ML estimates for possibly hypothetical materials (not calculations).

formula; symmetry; theory; predicted band gap [eV]
GeB2S3; R-3m; ML-HSE06; 0.74
Rb3LaSc2Se6; C2/m; ML-HSE06; 2.60
CdBeCl4; P-42m; ML-HSE06+D3; 5.44
Ti3VNi12; P4/mmm; ML-HSE06; 0.00
LuICl2; C2/m; ML-DD-RSH-CAM with spin-orbit coupling; 6.06
Cs5OBrCl2; Immm; an ML model of an optimally tuned hybrid with spin-orbit coupling; 3.75
In2SnSe4; Pnma; ML-HSE06 with spin-orbit coupling; 0.75
CrTl3; Pmmn; ML-HSE06; 0.00